A fitted model's guesses for materials that may not exist (not first-principles results)

With ML-r²SCAN, we obtain for Cs2H2V2O7 in C2/c (remark: without LO-TO splitting) a highest phonon wavenumber at q = 0 (without LO–TO splitting) of 3023 cm-1.